Estimates, from a fitted model

# ML-estimated total thermal conductivity [W m⁻¹ K⁻¹]; ML-estimated bulk modulus [GPa]
As2Pd3Pb2 = 9.4, 85
CuGeTe2 (I-42d, tetragonal) = 3.94, 49.1
Ca3Y2Si2MoO13 = 2.12, 108
Rb2Al2Sb2O7 = 1.67, 41.7
BaCdSe2 = 0.95, 40.5
P-43m Cu3NbTe3.8Se0.2 = 2.89, 35.8
GdCl2 = 1.98, 32.3
LiP2 = 3.42, 37.4
HfS5 = 5.1, 25.0
CaP3 = 3.48, 53
Ca2YbSb2 = 1.79, 42.9
Hf0.98Rb0.02Pd2 = 18.6, 159
PrFO = 4.90, 122
Cm Rb3In13S21 = 1.34, 43.2
Rb2LiWICl6 = 0.73, 16.1
K3SrBr5 = 1.12, 16.1
Ca3Au2 = 28.7, 42.5
Na3AlAs2 = 1.67, 29.3
NiPO3 = 6.5, 94
NdOI = 2.86, 39.0
P42/mnm RbAg5Te3 = 0.190, 35.2
PdSb2O6 = 18.3, 167
Sr3Sn2As4 = 1.30, 45.4
ZnCl = 2.77, 18.0